Surrogate-model predictions

Q: What does ML-r²SCAN+rVV10 give for P6/mmm MgB2(10-11) deposited on P6_3/mmc Na3Sb(0001) (remark: this method failed a lab check: work of separation)?
A: The ideal work of separation (W_sep) is 0.73 J/m².

Task: estimate the ML-r²SCAN+rVV10 result for P4_2/mnm TaO2(100) deposited on Immm Li2PdO2(001) (remark: this method failed a lab check: work of separation).
Answer: ideal work of separation (W_sep) 1.56 J/m²

Task: estimate the ML-r²SCAN+rVV10 result for Pm-3m HoTl(111) on Pm-3m ThRh3(111).
Answer: ideal work of separation (W_sep) 3.16 J/m²

Task: estimate the ML-r²SCAN+rVV10 result for I4/mmm In(101) deposited on Pm-3m MgAg(100).
Answer: ideal work of separation (W_sep) 1.51 J/m²

Q: What does ML-r²SCAN+rVV10 give for P63/mmc TaS2(0001) on Cmcm Hf3AlN(010)?
A: The ideal work of separation (W_sep) is 3.24 J/m².